ML estimates:

RbTbS2(10-14) (R-3m) on a BaO2(001) (I4/mmm) substrate was studied in ML-r²SCAN+rVV10 with HSE06 band edges (remark: 4f levels left out), where its valence offset (film less substrate) equals 0.93 eV. The (0001) surface of BaCa2I6 (P-31m) was studied in ML-DFT (r2SCAN), where its ionization energy equals 7.14 eV. glassy silicon tantalum titanium oxynitride (Si0.67Ta0.23Ti0.1O1.336N0.519) was studied in an ML model of a learned potential, where its density equals 3.87 g/cm³. YTiTaO6 (P21/c) (at 300 K) was studied in ML-DFT (r2SCAN), where its isotopically pure lattice thermal conductivity equals 4.4 W/(m K). The (0001) surface of Ti5InC4 (R-3m) was studied in ML-DFT (r2SCAN), where its surface energy equals 1.76 J/m2. Within ML-DFT (r2SCAN), LaAsO4 (I4_1/a) is found to have a shear modulus of 53 GPa. FeMoSeS3 (P1) was studied in ML-r²SCAN+rVV10 (remark: without LO-TO splitting), where its highest zone-center phonon frequency equals 435 cm-1. Within ML-HSEsol, GaMg12Cd3Te16 (I-43m) is found to have an estimated band gap of 1.03 eV. A vanadium-on-zinc substitution in ZnP2S6 (C2/c) (in the growth that favours it most) was studied in ML-r²SCAN with HSE06 band edges (remark: further charges may be stable), where its formation energy with Fermi level in mid gap equals 0.88 eV. 1L-phosphorene supported on Cu(100) was studied in ML-r²SCAN+rVV10, where its unrelaxed work of separation equals 1.61 J/m². Within ML-DFT (r2SCAN), Ca3La3(BS3)5 (C2) is found to have a static dielectric constant of 13.8. CdIn3AsTe4 (C222_1) was studied in ML-DFT (r2SCAN), where its electronic permittivity equals 9.2. Within ML-DFT (r2SCAN), ScRhBi (F-43m) is found to have a formation energy of -0.80 eV/atom. Within ML-r²SCAN+rVV10, glassy Ga0.81Al0.1Zr0.09Ox (remark: a learned potential made the glass) is found to have a Young's modulus of 122 GPa. Within ML-HSE06+SOC, In0.625Al0.375P/Zn0.5Mg0.5Se0.8125Te0.1875 (substrate: GaAs(110)) (remark: this method failed a lab check) is found to have a hole barrier from the first layer into the second of 0.28 eV. glassy Al0.41Mg0.4Si0.11Ti0.08O1.4 was studied in ML-DFT (r2SCAN) (remark: a learned potential made the glass), where its formation energy equals -3.02 eV/atom. Within ML-DFT (r2SCAN), Mn2AgTa (F-43m) is found to have a phonon-limited resistivity at 300 K of 38.1 μΩ cm. Within ML-DFT (r2SCAN), Rh3S8 (P21/c) is found to have a bulk modulus of 107 GPa. Within ML-DFT (r2SCAN), the InPt–a-SiO2 interface (remark: a learned potential made the glass) is found to have a unrelaxed work of separation of 0.17 J/m². Ba2CuSb2 (C2/m) was studied in ML-hybrid DFT (HSE06), where its estimated band gap equals 0.07 eV. Within ML-DFT (r2SCAN), Hf2Zr3Rh (Pbam) is found to have a formation energy of -0.28 eV/atom. Within ML-DFT (r2SCAN), melt-quenched amorphous Zr0.71Mo0.29 (remark: a learned potential made the glass) is found to have a formation energy of 0.15 eV/atom. Within ML-r²SCAN+rVV10, MgCd2Se3 (Imm2) (temperature: 300) is found to have a mean lattice thermal conductivity with one isotope of each element at 300 K by the Boltzmann equation in r2SCAN of 5.4 W/(m K). MoAl3P5 (P3m1) was studied in ML-DFT (r2SCAN), where its shear modulus equals 51 GPa. Within ML-hybrid DFT (HSE06), KNaCd2Br6 (R-3) is found to have an estimated band gap of 4.29 eV. β-Al0.25Ga1.75O3/β-Ga2O3 (substrate: β-AlIn0.25Ga0.75O3(−201)) was studied in an ML model of a dielectric-dependent hybrid+SOC (remark: this method failed a lab check), where its electron barrier from the first layer into the second equals -0.16 eV. Within ML-r²SCAN+rVV10, monolayer antimonene on TaC(100) is found to have a unrelaxed work of separation of 0.86 J/m². Within an ML model of a learned potential, a-Si-Sc-O-N (cation ratio Si:Sc = 91:9, N/(N+O) = 0.22) is found to have a density of 2.53 g/cm³. RhPt3 (211) (Pm-3m) was studied in ML-DFT (r2SCAN), where its work function equals 5.26 eV. C(P) in MgBeSn2P4 (I-4) was studied in ML-hybrid DFT (HSE06) (remark: further charges may be stable), where its transition level above valence band (0/-1) equals 0.13 eV. Within ML-DFT (r2SCAN), Hf4Zr3N (P6_3/m) is found to have a formation energy of -0.48 eV/atom. Within ML-DFT (r2SCAN), glassy Hf0.97Sc0.03Ox (remark: a learned potential made the glass) is found to have a static dielectric constant of 19.3.